Machine-learning estimates, not calculations

ML-r2SCAN+rVV10 run on P-43m Cu3NbSe4(110) on Pnma CaZrO3(001) finished: interface separation energy = 0.88 J/m^2
ML-r2SCAN+rVV10 run on Zn(0001)/tugarinovite-type MoO₂(010) (remark: this method has passed no lab check, and failed one on pairs that react) finished: work of interfacial separation per unit area = 0.67 J/m^2
ML-r2SCAN+rVV10 run on film of α2-Ti₃Al(101̄0) on monoclinic SrAl₄O₇(100) (remark: this method failed a lab check: work of separation) finished: interface separation energy = 2.09 J/m^2
ML-r2SCAN+rVV10 run on Pmmn Cu3Ge(100) on P63mc ZnO(10-10) (remark: this method failed a lab check: work of separation) finished: interface separation energy = 1.29 J/m^2
ML-r2SCAN+rVV10 run on film of orthorhombic Co₂Si(101) on rhombohedral KPrS₂(0001) (remark: this method failed a lab check: work of separation) finished: interface separation energy = 0.58 J/m^2
ML-r2SCAN+rVV10 run on film of tetragonal MoSi₂(001) on hexagonal ZnO(101̄0) (remark: this method failed a lab check: work of separation) finished: interface separation energy = 2.28 J/m^2
ML-r2SCAN+rVV10 run on film of cubic CdS(100) on orthorhombic InS(100) finished: interface separation energy = 0.24 J/m^2
ML-r2SCAN+rVV10 run on film of L12 CuAu₃(111) on hexagonal C(0001) finished: interface separation energy = 0.45 J/m^2